Task: estimate the ML-r²SCAN result for amorphous Sr39Si28Mg20La13 oxide (remark: a learned potential made the glass).
Answer: formation energy -3.19 eV/atom

Task: estimate the ML-r²SCAN result for amorphous Si57Ta34Y9 oxide (remark: a learned potential made the glass).
Answer: formation energy -3.00 eV/atom

Task: estimate the ML-r²SCAN result for amorphous Si49Sr29Ta12Ti10 oxide (remark: a learned potential made the glass).
Answer: formation energy -3.10 eV/atom

Task: estimate the ML-r²SCAN result for amorphous Si49Y40Ti11 oxynitride with 20% N (remark: a learned potential made the glass).
Answer: formation energy -2.90 eV/atom

Task: estimate the ML-r²SCAN result for a-(SiO$_2$)$_{0.788}$(Sc$_2$O$_3$)$_{0.212}$ (remark: a learned potential made the glass).
Answer: formation energy -3.14 eV/atom

Task: estimate the ML-r²SCAN result for a-(SiO$_2$)$_{0.659}$(Al$_2$O$_3$)$_{0.198}$(MgO)$_{0.144}$ (remark: a learned potential made the glass).
Answer: formation energy -2.98 eV/atom

Task: estimate the ML-r2SCAN+D3 result for a-Ga$_{10}$Ge$_5$Te$_{22}$Se$_{63}$ (at.%) (remark: a learned potential made the glass).
Answer: formation energy -0.11 eV/atom

Task: estimate the ML-r²SCAN result for a-Si$_{0.61}$Al$_{0.39}$O$_{1.04}$N$_{0.51}$ (remark: a learned potential made the glass).
Answer: formation energy -2.29 eV/atom

Task: estimate the ML-r2SCAN+D3 result for amorphous Sb19S50Se31 (remark: a learned potential made the glass).
Answer: formation energy 0.00 eV/atom

Task: estimate the ML-r2SCAN+D3 result for amorphous Sb8Ga7Si57S28 (remark: a learned potential made the glass).
Answer: formation energy -0.29 eV/atom

Task: estimate the ML-r2SCAN+D3 result for amorphous As14Te86 (remark: a learned potential made the glass).
Answer: formation energy 0.12 eV/atom

Q: What does ML-r2SCAN+D3 give for amorphous Sb26As10Se64 (remark: a learned potential made the glass)?
A: The formation energy is -0.11 eV/atom.